We used a machine-learned model to estimate what the named method would give for every value below; these are not calculations or measurements. Some random noise has been added.

In estimated r2SCAN+rVV10, the relaxed interfacial work of separation associated with In(101) on ZrC(110) (rock salt structure) with H at a coverage of 1 ML where the two meet (remark: this method has passed no lab check, and failed one on pairs that react) is 1.0 J/m2.
Estimated HSE06 | a single vanadium atom replacing Al next to the N monovacancy in wurtzite AlN | association energy (energy released on pairing, with all species neutral) | 1.29 eV
The estimated HSE06 number for the defect-defect binding energy of Nb substituting for Si and one Au atom in an interstitial position in adjacent positions in the silicon lattice (remark: all defects neutral) is 3.7 eV.
Method: estimated r2SCAN; property: dopant segregation energy; structure: the S interstitial at the Pt3Ga/Si(001) interface (remark: an idealized interface); value: about -1.4 eV.
Next is the F interstitial at the interface between Ti2Cu3 and Si(110) (remark: an idealized interface), where estimated r2SCAN puts the interface segregation energy at -1.3 eV.
Going by estimated HSE06, the pair binding energy (neutral charge states, negative if unbound) for the 1NN complex of substitutional O on the Si site with interstitial Ni in Si (Fd-3m) should be about 2.0 eV.
Using estimated r2SCAN, we find that the dopant segregation energy (positive if the dopant prefers the semiconductor interior to every interface site) for Mo on SiGe(001) with one Ta atom in an interstitial position at the interface (remark: an idealized interface) is about -2.4 eV.
We consider the N-on-Ge substitution at the V3Pt (relaxed from COD 1538794)/Ge(110) interface (remark: an idealized interface), for which the estimated r2SCAN segregation energy per atom (most stable interface position minus a position inside the semiconductor) is -2.09 eV.
Property: solute segregation energy (energy with the dopant at its preferred interface site less that with it in the semiconductor); system: a single H interstitial at the buried interface of YGe-covered Si(110) (remark: an idealized interface); estimated r2SCAN value: -1.6 eV.
